# Learned estimates of DFT results

When the β-Al0.5In0.5GaO3/β-Al1.25In0.5Ga0.25O3 heterojunction on a (−201) β-In0.25Ga1.75O3 substrate is calculated with an ML model of a dielectric-dependent hybrid+SOC (remark: this method failed a lab check), the valence band offset of β-Al0.5In0.5GaO3 with respect to β-Al1.25In0.5Ga0.25O3 is 0.32 eV.
When yttrium vacancy hopping in tetragonal yttrium indium germanide Y5InGe2 (space group No. 140) (path: the easiest) is calculated with ML-r²SCAN on a learned potential's paths, the E_m is 0.83 eV.
When non-crystalline Sr-Ta-La-O-N (cation ratio Sr:Ta:La = 48:36:16, N/(N+O) = 0.45) is calculated with ML-r²SCAN (remark: a learned potential made the glass), the static dielectric constant is 16.3.
We ran ML-r²SCAN on a film of CuTa on amorphous HfO2 (remark: a learned potential made the glass; this method failed a lab check) and found that its EWF is 3.87 eV.
We ran ML-r²SCAN on triclinic PtSi3As2 (space group No. 1) and found that its conduction-band effective mass is 0.231 m_e.
When orthorhombic RaSnSi2O6 (space group No. 63) is calculated with ML-r²SCAN, the rigidity modulus is 38.4 GPa.
When trigonal rubidium copper sulfide RbCu3S2 (space group No. 164) (temperature: 300) is calculated with ML-r²SCAN, the Tr(κ_L)/3 of the isotopically pure material at 300 K (BTE, r2SCAN functional) is 1.27 W/mK.
We ran ML-r²SCAN on the (0001) surface plane of rhombohedral titanium tantalum nitride TiTaN3 (space group No. 148) and found that its surface energy σ is 1.07 J/m2.
We ran ML-r²SCAN+D3 on non-crystalline Si–Sb–Se–S (15 at.% Si, 19 at.% Sb, 40 at.% Se and 26 at.% S) (remark: a learned potential made the glass) and found that its form. energy is -0.34 eV atom⁻¹.
We ran ML-HSE06+SOC on the In0.625Ga0.375As0.25P0.75/GaSb heterojunction on a (001) GaSb substrate (remark: this method failed a lab check) and found that its valence band offset of In0.625Ga0.375As0.25P0.75 with respect to GaSb is -0.57 eV.
When hexagonal barium cobalt copper oxide Ba3Co18Cu2O37 (space group No. 194) is calculated with ML-r²SCAN+U, the average linear thermal expansion coefficient at 300 K is 7.4 ppm/K.
When the a-SiO2/a-HfO2 interface with Al–Sn oxide interlayer (cation ratio 50:50, total cation dose 3.6×10¹⁴ cm⁻²) is calculated with ML-r²SCAN (remark: a learned potential made the glass; this method failed a lab check; the HfO2 is largely crystalline), the threshold-voltage change (ΔV_TH) is 0.047 V.
We ran ML-r²SCAN on La3Y9Al4Co12 (space group Cmcm) and found that its formation energy from the elements is -0.20 eV atom⁻¹.
When CsCl2 (space group Pnna) is calculated with ML-HSE, the ε_∞ is 2.78.
We ran ML-r²SCAN on ZrPd3 in contact with CdZnTe2(110) and found that its areal energy density of the interface is 0.97 J/m2.
We ran ML-HSE on orthorhombic C14H12Ag2N8O2 (space group No. 41) and found that its predicted bandgap is 3.01 eV.
We ran ML-r²SCAN on the (010) surface plane of triclinic Sr3As2O6 (space group No. 2) and found that its valence band maximum below the vacuum level is 4.59 eV.
When hexagonal scandium hafnium beryllium germanide Sc3Hf3BeGe2 (space group No. 189) is calculated with ML-r²SCAN, the average linear thermal expansion coefficient at 300 K is 8.9 ppm/K.
When R-3c AlF3(0001) on P2/c MgWO4(010) is calculated with ML-r²SCAN+rVV10 with HSE06 band edges, the valence band offset of AlF3 with respect to MgWO4 is -3.07 eV.
When cubic CdS(110)/ZrS3(001) is calculated with ML-r²SCAN+rVV10 with HSE06 band edges, the valence band offset of CdS with respect to ZrS3 is 0.27 eV.
We ran ML-r²SCAN on the (120) surface of Mg2Sc2CdTe6 (space group Pc) and found that its valence band maximum below the vacuum level is 5.54 eV.
When K2Si2S5 (space group Cc) is calculated with ML-r²SCAN, the rigidity modulus is 7.6 GPa.
We ran ML-r²SCAN on MgMnCo6 (space group P4/mmm) and found that its rigidity modulus is 69 GPa.
We ran an ML model of a dielectric-dependent hybrid+SOC on the BaSn0.5Ti0.5O3/Ba0.5Sr0.5TiO3 heterojunction on a (001) CaTiO3 substrate (remark: this method failed a lab check) and found that its valence band offset of BaSn0.5Ti0.5O3 with respect to Ba0.5Sr0.5TiO3 is -0.59 eV.
When Ti9Al2Co3Si4Au6 (space group P-3m1) is calculated with ML-GGA-PBEsol, the compression modulus is 162 GPa.
We ran ML-HSE on Ca2PtIrO8 (space group C2/m) and found that its predicted bandgap is 1.14 eV.
When ScHf2NbC4 (space group P2/m) is calculated with ML-r²SCAN, quasi-harmonic to first order, the average linear CTE at 300 K (r2SCAN) is 6.2 ppm/K.
When non-crystalline Ta0.5Si0.39Ti0.11Ox is calculated with ML-r²SCAN+rVV10 (remark: a learned potential made the glass), the material density is 5.13 g/cm³.
When trigonal Mg2Ga2Se3S2 (space group No. 164) is calculated with ML-HSE, the ε_∞ is 5.67.
We ran an ML model of a learned potential on non-crystalline Si0.72Al0.16Y0.12Ox and found that its mass density ρ_m is 2.60 g/cm³.
We ran ML-r²SCAN+rVV10 on monolayer GeS on Al(110) and found that its unrelaxed work of separation W_sep is 1.12 J/m2.
When the (11-20) surface plane of rhombohedral TmMn10Te16W6C8 (space group No. 148) is calculated with an ML model of the study of adsorption in HSE06+D4 (starting from r²SCAN's structures), the H adsorption energy (HSE06+D4) is -0.55 eV.